formula  space group  functional  ω_p [eV]
Ba2RhZn6  P-62m, #189  ML-DFT (r2SCAN)  3.8
Mn2Pd3Pt7  Fmmm, #69  ML-DFT (r2SCAN)  4.1
Mg2Zn3Cu5Ag  Cm  ML-DFT (r2SCAN)  7.5
Y3Ni7B2  P63/mmc  ML-DFT (r2SCAN)  2.7
V2Ir3Ca3  Pmmm, #47  ML-DFT (r2SCAN)  2.8
MoRh4Fe  Cmmm, #65  ML-DFT (r2SCAN)  4.4
Zr12Zn2CoCu3  P-62m, #189  ML-DFT (r2SCAN)  2.4
Ta2In3W  Cmmm, #65  ML-DFT (r2SCAN)  3.9